Estimates, from a fitted model

Columns: ML-estimated formation enthalpy [eV/atom]; ML-estimated bulk modulus [GPa]; ML-estimated highest phonon frequency [cm^-1]
ZrAl4 | -0.42, 100, 370
DySr2I7 | -1.80, 16, 160
GaSi2 | 0.00, 78, 420
PbTi2O6 | -2.50, 180, 780
BaTiCl6 | -2.20, 23, 360
WCsCl5 | -1.43, 13, 380
TmP | -1.74, 100, 240
Al0.16Sc0.84N | -2.02, 210, 670
PdAl4La | -0.65, 90, 340
Ga5IrSc | -0.57, 110, 280
K2CrS4 | -1.01, 17, 520
Ce4C5 | -0.40, 90, 930
RbYbS2O6 | -2.20, 36, 1100
Y3Pt5 | -1.06, 160, 210
Pr3Si2Se8Br | -1.50, 46, 460
AlSe | -0.98, 30, 440
LaRbCs2Cl6 (Fm-3m, no. 225) | -2.45, 15, 260
Br4Hg3I | -0.52, 14, 240
NSi3 | -0.23, 100, 720
PdCs3Cl5 | -1.78, 12, 310
LuBr3 | -2.12, 18, 210
tantalum monochloride (TaCl) | -0.83, 43, 290
LiMgBSb2 | -0.21, 42, 640
GdMnSi2 | -0.65, 110, 410
Sr3Si4 | -0.47, 49, 410
S5SeZn6 | -1.03, 75, 330
Gd2O2(CrO4) | -2.96, 120, 910
Na2SeS4 | -0.61, 18, 450
Pd2FeNi | -0.14, 180, 250
Li17La2Te6 | -0.94, 28, 360
PdY | -0.86, 90, 130
RhFeTi2 | -0.57, 180, 280